Estimates from a network trained on simulations for real and hypothetical materials:

When Ba3NiRh8 (#166) is calculated with ML-r2SCAN meta-GGA, the bulk modulus is 113 GPa.

We ran ML-r2SCAN meta-GGA on Ca3Al (001) (#62) and found that its surface energy is 0.6 J/m2.

When the FeGe/AlN (0001) interface is calculated with ML-r2SCAN with HSE06 band edges (remark: this method failed a lab check), the electron barrier is 2.2 eV.

When Ho2Ir (Pnma) is calculated with ML-r2SCAN meta-GGA, the shear modulus is 24 GPa.

We ran ML-r2SCAN meta-GGA on IrOsO4 (#60) and found that its plasma frequency is 2.1 eV.

We ran ML-r2SCAN meta-GGA on Y6Rh2Ag (100) (#71) and found that its work function is 2.9 eV.

When Zr4Zn (#87) is calculated with ML-r2SCAN meta-GGA, the bulk modulus is 95 GPa.

When a rhombohedral NdAlO3 (01-12)/hexagonal MoTe2 (0001) heterostructure is calculated with ML-r2SCAN+rVV10 with HSE06 band edges (remark: 4f levels left out), the valence offset (film less substrate) is -1.0 eV.

We ran ML-r2SCAN meta-GGA on amorphous W–Si–Mg–O (14.9 at.% W, 11.7 at.% Si, 2.6 at.% Mg and 70.8 at.% O) (remark: a learned potential made the glass) and found that its static dielectric constant is 6.9.

When cubic YbHg (100) on orthorhombic Ba2ZnAs2 (110), fit 2 is calculated with ML-r2SCAN+rVV10 with HSE06 band edges (remark: this method failed a lab check), the electron barrier is 0.2 eV.

When the gallium–chromium anti-site defect pair in CrMnGaN (#164) (charge: 0) is calculated with ML-r2SCAN meta-GGA, the energy to exchange two nearby atoms is 1.9 eV.

We ran ML-r2SCAN meta-GGA on the (10-11) surface of YNiAs (P-62m) and found that its work function is 3.0 eV.

We ran ML-r2SCAN meta-GGA on the silver–holmium anti-site defect pair in AgHoO2 (#166) (charge: 0) and found that its energy to exchange two nearby atoms is 4.4 eV.

When the junction between In0.625Al0.3125Ga0.0625P and Ge on a (001) In0.5625Al0.4375P substrate is calculated with ML-HSE06 + SOC (remark: this method failed a lab check), the electron barrier from the first layer into the second is -0.4 eV.

We ran ML-RPBE on the (301) surface of HfNb5C6 (C2/m) and found that its adsorption energy of N by RPBE is 0.3 eV.

We ran ML-r2SCAN+rVV10 with HSE06 band edges on monolayer PtTe2 on PtTe (remark: this method failed a lab check) and found that its electron barrier is 0.8 eV.

When Sr3MoO5 (#28) is calculated with ML-r2SCAN meta-GGA, the formation energy is -2.7 eV/atom.

When the (100) surface of La2AgSn8 (C2/c) is calculated with ML-RPBE, the adsorption energy of CH3 by RPBE is 0.9 eV.

We ran an ML model of a dielectric-dependent hybrid + SOC on β-Al0.75Ga1.25O3/β-In0.25Ga1.75O3 on β-AlGaO3(010) (remark: this method failed a lab check) and found that its hole barrier from the first layer into the second is 0.0 eV.

When I4/mmm NbGa3(001) on P63mc ZnO(0001)A is calculated with ML-r2SCAN+rVV10 with HSE06 band edges (remark: this method failed a lab check), the electron barrier is 0.2 eV.

We ran ML-r2SCAN meta-GGA on a solid solution of lithium in gold at a temperature of 600 K and found that its free energy of segregation to grain boundaries is -0.1 eV.

We ran ML-r2SCAN meta-GGA on Rb2NaC6N9 (010) (#8) (from the bulk band edges) and found that its ionization potential is 6.2 eV.

We ran ML-r2SCAN meta-GGA on a solid solution of hafnium in gold at a temperature of 550 K and found that its free energy of segregation to grain boundaries is -0.2 eV.

When Ba3CoN2F (#123) is calculated with ML-r2SCAN meta-GGA, the plasma frequency is 1.6 eV.

We ran ML-r2SCAN meta-GGA on Li2Ta3N5 (20-1) (#12) and found that its work function is 2.9 eV.

When the Pd3Sn/6H-SiC (000-1) interface is calculated with ML-r2SCAN meta-GGA, the interface energy is 1.0 J/m².

We ran ML-r2SCAN+rVV10 on C13H13V3O6 (P-1) and found that its electron effective mass is 16 m_e.

When Y3BiIr4O14 (#166) is calculated with ML-r2SCAN meta-GGA, the formation energy is -2.0 eV/atom.

We ran ML-HSE06 on a learned potential's paths on V_Zn migration in K2ZnGe2O6 (#20) (ion charge: 2, path: the easiest) and found that its migration barrier is 1.3 eV.

When crystalline Mo3Ta on amorphous Al2O3 is calculated with ML-r2SCAN meta-GGA (remark: a learned potential made the glass), the unrelaxed work of separation is 2.4 J/m².

We ran ML-HSE06 hybrid DFT on O vacancy in SrMg3(HfO3)4 (R32) (remark: further charges may be stable) and found that its transition level above valence band (0/-1) is 5.7 eV.

When Lu migration by the interstitial mechanism in LuPo (Fm-3m) (path: the easiest) is calculated with ML-r2SCAN on a learned potential's paths, the migration barrier is 0.5 eV.